Surrogate-model predictions

Compound & Method & Remark & Work per unit area to separate the interface into two free surfaces [J m-2] \\
\hline
I4/mcm Ir3Si(001) on Fm-3m DyH2(110) & estimated r2SCAN+rVV10 & - & 3.39 \\
I4/mcm Ta5Si3(211) on Pm-3m TmAu(110) & estimated r2SCAN+rVV10 & - & 2.88 \\
P63/mmc Er (10-10)/R-3m CdCN2 (01-12) stack & estimated r2SCAN+rVV10 & this method failed a lab check: work of separation & 2.54 \\
Fddd TiGe2(001) on P-3m1 HfS2(0001) & estimated r2SCAN+rVV10 & this method failed a lab check: work of separation & 0.62 \\
P-4m2 AlGaAs2(100) [zincblende (110)] on P4/nmm ThOS(001) & estimated r2SCAN+rVV10 & - & 0.85 \\
P63mc BeO(10-10) on Fm-3m SrS(100) & estimated r2SCAN+rVV10 & - & 1.21 \\
I4/mmm HfH2 (112)/Pm-3m HoTl (100) stack & estimated r2SCAN+rVV10 & - & 2.34 \\
Pm-3n V3Si (100)/Pmmn Ag3Sn (001) stack & estimated r2SCAN+rVV10 & - & 2.61 \\
I4/mmm Pt2Si (112)/Pnma CuSbS2 (001) stack & estimated r2SCAN+rVV10 & this method failed a lab check: work of separation & 1.15 \\
Cmc21 Bi2GeO5 (110)/P-3m1 CaZn2As2 (10-11) stack & estimated r2SCAN+rVV10 & - & 0.8 \\
Cmcm ZrGe2 (010)/Pm-3m LaCd (100) stack & estimated r2SCAN+rVV10 & - & 3.34 \\
P63/mmc Re (0001)/Pm-3m Pd3Sn (100) stack & estimated r2SCAN+rVV10 & - & 4.25 \\
Cmcm SrSn (111)/Pm-3m SrTiO3 (110) stack & estimated r2SCAN+rVV10 & this method failed a lab check: work of separation & 1.32 \\
C2/m Nb6C5(110) on I4/m Ta4N5(100) & estimated r2SCAN+rVV10 & - & 2.84 \\
P42/n Zr3Si (100)/I4mm BaSrTi2O6 (110) [perovskite (100)] stack & estimated r2SCAN+rVV10 & this method failed a lab check: work of separation & 2.93 \\
Fm-3m Fe3Al (100)/P63mc CuI (10-10) stack & estimated r2SCAN+rVV10 & this method failed a lab check: work of separation & 1.91 \\